Q: What does ML-r2SCAN give for MoIn6O12 in No. 148?
A: The mean linear thermal expansion at 300 K is 9.5 ppm/K.

Task: estimate the ML-r2SCAN, quasi-harmonic to first order result for InZrB4 in No. 215.
Answer: mean linear thermal expansion at 300 K by r2SCAN 9.3 10⁻⁶/K

Q: What does ML-r2SCAN, quasi-harmonic to first order give for Cu2Rh in No. 139?
A: The mean linear thermal expansion at 300 K by r2SCAN is 12.1 10⁻⁶/K.

Q: What does ML-r2SCAN give for Ca3Ti2O7 in I4/mmm?
A: The mean linear thermal expansion at 300 K is 11.9 ppm/K.

Task: estimate the ML-r2SCAN result for Ta3FeN in Cmcm.
Answer: mean linear thermal expansion at 300 K 6.1 ppm/K

Q: What does ML-r2SCAN, quasi-harmonic to first order give for ThZr2N4 in Fd-3m?
A: The mean linear thermal expansion at 300 K by r2SCAN is 6.5 10⁻⁶/K.

Task: estimate the ML-r2SCAN, quasi-harmonic to first order result for SrGdZn2Ge2 in P63/mmc.
Answer: mean linear thermal expansion at 300 K by r2SCAN 13.3 10⁻⁶/K

Q: What does ML-r2SCAN give for Rh8Al4Ca3O21 in No. 15?
A: The mean linear thermal expansion at 300 K is 5.7 ppm/K.

Task: estimate the ML-r2SCAN, quasi-harmonic to first order result for La2BC in No. 63.
Answer: mean linear thermal expansion at 300 K by r2SCAN 9.1 10⁻⁶/K

Task: estimate the ML-r2SCAN, quasi-harmonic to first order result for Bi2Pt2O7 in Fd-3m.
Answer: mean linear thermal expansion at 300 K by r2SCAN 7.3 10⁻⁶/K

Q: What does ML-r2SCAN+rVV10, quasi-harmonic to first order give for C10H12Br4O in No. 4?
A: The mean linear thermal expansion at 300 K by r2SCAN is 25.0 10⁻⁶/K.

Task: estimate the ML-r2SCAN result for Y4NSeS2 in P2/m.
Answer: mean linear thermal expansion at 300 K 10.4 ppm/K

Task: estimate the ML-r2SCAN result for FeTiCaSiP2 in No. 164.
Answer: mean linear thermal expansion at 300 K 10.4 ppm/K

Q: What does ML-r2SCAN give for La7Ta in No. 187?
A: The mean linear thermal expansion at 300 K is 11.4 ppm/K.

Q: What does ML-r2SCAN give for TiAg2CaS4 in No. 121?
A: The mean linear thermal expansion at 300 K is 5.7 ppm/K.

Task: estimate the ML-r2SCAN+rVV10, quasi-harmonic to first order result for Cs2SnSe2S in C2/m.
Answer: mean linear thermal expansion at 300 K by r2SCAN 28.1 10⁻⁶/K

Task: estimate the ML-r2SCAN result for Zn2MnBa2Sb2O2 in No. 139.
Answer: mean linear thermal expansion at 300 K 17.1 ppm/K

Q: What does ML-r2SCAN, quasi-harmonic to first order give for Sn2InCuCo2Ag2Hf in No. 15?
A: The mean linear thermal expansion at 300 K by r2SCAN is 15.6 10⁻⁶/K.

Task: estimate the ML-r2SCAN, quasi-harmonic to first order result for calcium magnesium nitride (CaMg2N2) in No. 164.
Answer: mean linear thermal expansion at 300 K by r2SCAN 10.8 10⁻⁶/K

Q: What does ML-r2SCAN, quasi-harmonic to first order give for NiZr3P2 in No. 147?
A: The mean linear thermal expansion at 300 K by r2SCAN is 8.4 10⁻⁶/K.

Q: What does ML-r2SCAN give for Au6Ag3InTi2Hf in No. 166?
A: The mean linear thermal expansion at 300 K is 16.0 ppm/K.

Task: estimate the ML-r2SCAN result for Sc3InLu in Pm-3m.
Answer: mean linear thermal expansion at 300 K 10.6 ppm/K

Q: What does ML-r2SCAN+rVV10, quasi-harmonic to first order give for Al3Na2RbCs6Sb6 in No. 64?
A: The mean linear thermal expansion at 300 K by r2SCAN is 25.8 10⁻⁶/K.

Q: What does ML-r2SCAN, quasi-harmonic to first order give for Mn9P4B2 in No. 121?
A: The mean linear thermal expansion at 300 K by r2SCAN is 12.6 10⁻⁶/K.

Q: What does ML-r2SCAN give for Ni4Se in No. 114?
A: The mean linear thermal expansion at 300 K is 14.8 ppm/K.

Q: What does ML-r2SCAN, quasi-harmonic to first order give for calcium tellurate (CaTeO4) in No. 82?
A: The mean linear thermal expansion at 300 K by r2SCAN is 9.6 10⁻⁶/K.

Task: estimate the ML-r2SCAN, quasi-harmonic to first order result for Au2Ca6N in No. 14.
Answer: mean linear thermal expansion at 300 K by r2SCAN 15.3 10⁻⁶/K

Task: estimate the ML-r2SCAN result for MgGe2 in P6/mmm.
Answer: mean linear thermal expansion at 300 K 22.7 ppm/K

Q: What does ML-r2SCAN give for GaCdBO4 in No. 82?
A: The mean linear thermal expansion at 300 K is 3.4 ppm/K.

Task: estimate the ML-r2SCAN, quasi-harmonic to first order result for AuRhCuZr3Mg5Y in No. 47.
Answer: mean linear thermal expansion at 300 K by r2SCAN 11.5 10⁻⁶/K

Task: estimate the ML-r2SCAN, quasi-harmonic to first order result for BaLaMgO5B in No. 100.
Answer: mean linear thermal expansion at 300 K by r2SCAN 11.8 10⁻⁶/K

Q: What does ML-r2SCAN, quasi-harmonic to first order give for SnV3 in No. 221?
A: The mean linear thermal expansion at 300 K by r2SCAN is 10.1 10⁻⁶/K.